Calculated results with some random noise added

## HfZrO4 in Pc, first-neighbour pair formed by C at a site normally held by O and the Sr_Hf substitutional defect, an ordered alloy
approximate HSE06 results
remark: the host may rearrange around C_O–Sr_Hf(+2)
transition level above valence band (+2/0): 3.37 eV